Surrogate-model predictions

* P63/mmc C(0001) deposited on F-43m ZnS(111)B: estimated r2SCAN+rVV10 (remark: this method failed a lab check: work of separation) work of separation 0.31 J/m²